| compound | theory | remark | static dielectric constant ε0 |
|---|---|---|---|
| glassy (HfO2)0.505(ZrO2)0.442(La2O3)0.053 | ML-r2SCAN meta-GGA | a learned potential made the glass | 22 |
| glassy Si0.45Zn0.28Y0.27O0.809N0.517 | ML-r2SCAN meta-GGA | a learned potential made the glass | 13 |
| glassy (ZnO)0.64(HfO2)0.28(GeO2)0.08 | ML-r2SCAN meta-GGA | a learned potential made the glass | 15 |
| glassy (HfO2)0.639(In2O3)0.205(GeO2)0.157 | ML-r2SCAN meta-GGA | a learned potential made the glass | 17 |
| amorphous Si81Cr19 at 2.293 g/cm³ | ML-r2SCAN meta-GGA | a learned potential made the glass | 19 |
| glassy Ti32Sb18Te50 | ML-r2SCAN meta-GGA | a learned potential made the glass | 27 |
| glassy (Al2O3)0.307(MgO)0.414(B2O3)0.121(SiO2)0.157 | ML-r2SCAN meta-GGA | a learned potential made the glass | 7.4 |
| glassy B35P57O8 (2.537 g/cc) | ML-r2SCAN meta-GGA | a learned potential made the glass | 18 |
| amorphous In69Ta23Si8 oxide | ML-r2SCAN meta-GGA | a learned potential made the glass | 16 |
| glassy In20Si18Se62 | ML-r2SCAN meta-GGA | a learned potential made the glass | 11 |
| amorphous Si57Y31Al12 oxynitride with 22% N | ML-r2SCAN meta-GGA | a learned potential made the glass | 10 |
| amorphous Ti45Al39In16 oxide | ML-r2SCAN meta-GGA | a learned potential made the glass | 18 |
| glassy Si68H32 (at.%, 2.269 g/cc) | ML-r2SCAN meta-GGA | a learned potential made the glass | 14 |
| amorphous Al62Sc38 oxide | ML-r2SCAN meta-GGA | a learned potential made the glass | 13 |
| amorphous P69Zr31 oxide | ML-r2SCAN meta-GGA | a learned potential made the glass | 8 |
| glassy Si0.78B0.13Al0.09O0.598N0.861 | ML-r2SCAN meta-GGA | a learned potential made the glass | 6.6 |
| glassy In35Si4Se61 | ML-r2SCAN meta-GGA | a learned potential made the glass | 17 |
| amorphous Ti52In48 oxide | ML-r2SCAN meta-GGA | a learned potential made the glass | 23 |
| glassy (Ta2O5)0.328(Al2O3)0.234(TiO2)0.438 | ML-r2SCAN meta-GGA | a learned potential made the glass | 17 |
| glassy (ZrO2)0.88(BaO)0.12 | ML-r2SCAN meta-GGA | a learned potential made the glass | 22 |
| glassy (TiO2)0.78(GeO2)0.11(ZnO)0.11 | ML-r2SCAN meta-GGA | a learned potential made the glass | 25 |
| glassy (SrO)0.761(Ga2O3)0.087(TiO2)0.152 | ML-r2SCAN meta-GGA | a learned potential made the glass | 14 |
| glassy Zr58Ta38H4 (2.860 g/cc) | ML-r2SCAN meta-GGA | a learned potential made the glass | 18 |
| glassy (ZrO2)0.571(Ta2O5)0.264(Al2O3)0.164 | ML-r2SCAN meta-GGA | a learned potential made the glass | 18 |
| glassy (SiO2)0.773(MgO)0.196(B2O3)0.031 | ML-r2SCAN meta-GGA | a learned potential made the glass | 4.8 |
| glassy Ti52H48 (2.163 g/cc) | ML-r2SCAN meta-GGA | a learned potential made the glass | 15 |
| glassy Hf0.8Si0.2O1.769N0.154 | ML-r2SCAN meta-GGA | a learned potential made the glass | 16 |
| glassy (Sc2O3)0.481(TiO2)0.301(HfO2)0.195(Ta2O5)0.023 | ML-r2SCAN meta-GGA | a learned potential made the glass | 22 |
| glassy In48Se52 | ML-r2SCAN meta-GGA | a learned potential made the glass | 20 |
| glassy Ta30P25Te17S28 | ML-r2SCAN meta-GGA | a learned potential made the glass | 20 |
| glassy (TeO2)0.61(BaO)0.31(SiO2)0.08 | ML-r2SCAN meta-GGA | a learned potential made the glass | 15 |
| glassy (ZrO2)0.519(Al2O3)0.13(BaO)0.247(Lu2O3)0.105 | ML-r2SCAN meta-GGA | a learned potential made the glass | 16 |